Machine-learning estimates for materials that may not exist:

crystal  symmetry  system  theory  remark  transition level above valence band (+1/0) [eV]
ordered Ge₀.₃₁₂₅Si₀.₆₈₇₅  Cm  Bi incorporated on the Ge sublattice  ML-HSE06  further charges may be stable  0.83
BaBi₂B₄O₁₀  P2₁/c  N incorporated on the O sublattice  ML-HSE06  further charges may be stable  0.49
K₃GaTe₃  P2₁/c  K-on-Te antisite defect  ML-r²SCAN with HSE06 band edges  further charges may be stable  1.57
palladium diphosphide (PdP₂)  C2/c  Se incorporated on the P sublattice  ML-HSE06  further charges may be stable  0.99
Na2Ta3V3O16  C2/c  W on Ta's site  ML-r²SCAN with HSE06 band edges  further charges may be stable  3.42
Ba₁₄Ca₂Mg₇GeAs₃₂  C2/m  As vacancy  ML-r²SCAN+rVV10 with HSE06 band edges  further charges may be stable  1.10
Ba2CaBi2  Cmc21  Bi vacancy  ML-DD-RSH-CAM  further charges may be stable  1.44
Sr₃AsN  P1  N interstitial  ML-DD-RSH-CAM  further charges may be stable  1.05
Ca₂Bi₂Se₅  P-3m1  Pb incorporated on the Bi sublattice  ML-DD-RSH-CAM  further charges may be stable  0.08
silver aluminate (AgAlO₂)  R-3m  C incorporated on the Al sublattice  ML-HSE06  further charges may be stable  2.31
BaGeTeO₆  P312  F incorporated on the O sublattice  ML-DD-RSH-CAM  further charges may be stable  5.53
yttrium pentaphosphate (YP₅O₁₄)  C2/c  F incorporated on the O sublattice  ML-DD-RSH-CAM  further charges may be stable  6.60
Cs₂K₃TlF₆  C2/m  Cs-on-F antisite defect  ML-HSE06  further charges may be stable  3.27
boron antimonide (BSb)  F-43m  Sn incorporated on the Sb sublattice  ML-DD-RSH-CAM  further charges may be stable  0.01
SrMgB₂O₅  P2₁/c  Si incorporated on the B sublattice  ML-HSE06  further charges may be stable  4.38
lithium triniobate (LiNb₃O₈)  Cmcm  vanadium at an interstitial site  ML-DD-RSH-CAM  further charges may be stable  4.59
Cu₂InBiTe₄  I-42m  Mg incorporated on the Cu sublattice  ML-HSE06  further charges may be stable  0.78
ordered Ba₀.₂₅Sr₀.₇₅O  Cmmm  Nd incorporated on the Sr sublattice  ML-r²SCAN with HSE06 band edges  further charges may be stable; 4f levels left out  4.15
potassium cadmium trichloride (KCdCl₃)  Pnma  Cl interstitial  ML-HSE06  further charges may be stable  1.97
BaHfWO₆  Cmmm  La incorporated on the Ba sublattice  ML-r²SCAN with HSE06 band edges  further charges may be stable  3.55
Ag2BeSiS4  Pc  Si vacancy  ML-r²SCAN with HSE06 band edges  further charges may be stable  0.99
KHg₂AlTe₄  I-42m  Al-on-Hg antisite defect  ML-r²SCAN+rVV10 with HSE06 band edges  further charges may be stable  1.07
K2TiAs2  P21/c  interstitial As  ML-HSE06  further charges may be stable  0.34
Tl₃RhO₆  R-3  O vacancy  ML-HSE06  further charges may be stable  0.68